Source of all values: a machine-learned model estimating the named method's output, not calculations or measurements. Some random noise has been added.

According to surrogate HSE06, the pair binding energy for the nearest-neighbour configuration of the V_O defect and substitutional Ti on the Hf site in monoclinic HfO2 (remark: all defects neutral) equals 0.15 eV.
According to surrogate HSE06, the neutral-pair binding energy for the 1NN complex of a single Ta atom replacing Al with an extra S atom between lattice sites in rhombohedral LaAlO3 equals 4.26 eV.
With the surrogate HSE06 functional, the pairwise binding energy for one Cr atom in place of a host Mg atom adjacent to the Cl_i defect in rock-salt MgO (remark: all defects neutral) works out to 5.07 eV.
We consider the 1NN complex of the V_O defect with the Ni interstitial in rutile TiO2, for which the surrogate HSE06 binding energy (separated minus paired, all defects neutral) is about 0.5 eV.
For one Li atom in place of a host Mg atom immediately neighbouring a single Bi atom replacing O in MgO (Fm-3m), the binding energy (cost of moving the two defects far apart, all species neutral) expected from surrogate HSE06 is 1.50 eV.
For In substituting for Si adjacent to one Ti atom in an interstitial position in β-Si3N4 (remark: all defects neutral), we find the surrogate HSE06 pairwise binding energy to be 5.0 eV.
The value we adopt for the surrogate HSE06 pair binding energy (neutral charge states, negative if unbound) of a single Bi atom replacing O next to Fe occupying one In site in In2O3 (Ia-3) is 2.12 eV.
Q: What is the surrogate HSE06 pairwise binding energy for a pair of adjacent defects in 3C-SiC comprising an interstitial Nb atom and Zn at an interstitial site (remark: all defects neutral)? A: 1.7 eV.
Within surrogate HSE06, the binding energy (neutral pair relative to its separate neutral parts, positive if bound) for interstitial Zr next to an extra Ni atom between lattice sites in monoclinic ZrO2 comes to about -0.5 eV.
The surrogate HSE06 prediction for the pair binding energy (energy of the isolated neutral defects minus that of the neutral pair) of Ni at an interstitial site and Ru at an interstitial site on neighbouring sites in CdTe is about 1.5 eV.
This section concerns the Mo interstitial paired with Ti at an interstitial site at nearest-neighbour distance in AlN (P63mc), whose neutral complex binding energy in surrogate HSE06 is 2.63 eV.
Going by surrogate HSE06, the binding energy (energy released when two neutral defects form a neutral pair) for a complex of substitutional Ti on the W site and substitutional Br on the Se site at nearest-neighbour separation in bulk 2H-WSe2 should be 1.69 eV.
